# Learned estimates of DFT results for possibly hypothetical materials (not calculations)

ML-r²SCAN+rVV10 predicts that the Ru(0001)/Ti5Si3(10−10) (Mn5Si3 structure) interface (remark: this method failed a lab check) has a work of separation of 5.01 J/m². ML-DFT-HSE06 gives Fe substituting for Sm in silver samarium indium sulfide (AgSm₂InS₄) (I4̄2m) (remark: further charges may be stable; 4f levels left out) a transition level above valence band (0/-1) of 0.15 eV.